Task: estimate the ML-r²SCAN+rVV10 result for tellurium oxynitride glass (N/(N+O) = 0.14) (remark: a learned potential made the glass).
Answer: density 5.48 g/cm³

Q: What does ML-r²SCAN+rVV10 give for hafnium lutetium oxynitride glass (Lu/(Hf+Lu) = 0.23, N/(N+O) = 0.5) (remark: a learned potential made the glass)?
A: The density is 9.99 g/cm³.

Q: What does ML-r²SCAN+rVV10 give for As0.32Te0.48Se0.2 glass (remark: a learned potential made the glass)?
A: The density is 5.18 g/cm³.

Task: estimate the ML-r²SCAN+rVV10 result for amorphous Ir57Te43 oxide (remark: a learned potential made the glass).
Answer: density 6.88 g/cm³